{"formula": "Al0.125Ga0.875As0.75Sb0.25/Al0.375Ga0.625As0.5P0.5 on GaAs(001)", "xc": "ML-HSE06 + spin-orbit coupling", "remark": "this method failed a lab check", "electron barrier from Al0.125Ga0.875As0.75Sb0.25 into Al0.375Ga0.625As0.5P0.5 [eV]": 0.03}
{"formula": "In0.5625Ga0.4375P/AlP on Zn0.4375Cd0.5625Se(001)", "xc": "ML-HSE06 + spin-orbit coupling", "remark": "this method failed a lab check", "electron barrier from In0.5625Ga0.4375P into AlP [eV]": -0.19}
{"formula": "In0.375Ga0.625P0.125Sb0.875/InP0.5625Sb0.4375 on GaSb(001)", "xc": "ML-HSE06 + spin-orbit coupling", "remark": "this method failed a lab check", "electron barrier from In0.375Ga0.625P0.125Sb0.875 into InP0.5625Sb0.4375 [eV]": -0.22}
{"formula": "In0.125Al0.0625Ga0.8125As/SiGe (Ge fraction 0.875) on a (001) GaAs substrate", "xc": "ML-HSE06 + spin-orbit coupling", "remark": "this method failed a lab check", "electron barrier from In0.125Al0.0625Ga0.8125As into Si0.125Ge0.875 [eV]": 0.11}
{"formula": "ZnMgSe (Zn fraction 0.875)/AlPSb (Sb fraction 0.5) on a (001) GaAs substrate", "xc": "ML-HSE06 + spin-orbit coupling", "remark": "this method failed a lab check", "electron barrier from Zn0.875Mg0.125Se into AlP0.5Sb0.5 [eV]": -0.01}
{"formula": "GaAs/AlAsP (P fraction 0.125) on a (110) AlAs substrate", "xc": "ML-HSE06 + spin-orbit coupling", "remark": "this method failed a lab check", "electron barrier from GaAs into AlAs0.875P0.125 [eV]": 0.09}
{"formula": "AlGaSb (Al fraction 0.75)/In0.5Ga0.5As0.625Sb0.375 on a (110) GaSb substrate", "xc": "ML-HSE06 + spin-orbit coupling", "remark": "this method failed a lab check", "electron barrier from Al0.75Ga0.25Sb into In0.5Ga0.5As0.625Sb0.375 [eV]": -1.16}
{"formula": "Al0.125Ga0.875As0.625Sb0.375/In0.5Al0.5P on CdS(001)", "xc": "ML-HSE06 + spin-orbit coupling", "remark": "this method failed a lab check", "electron barrier from Al0.125Ga0.875As0.625Sb0.375 into In0.5Al0.5P [eV]": 0.08}